C₁₃H₁₁V₂TiO₃S₂ (P1̄) | ML-r²SCAN+rVV10 | conduction-band effective mass: 14.1 m₀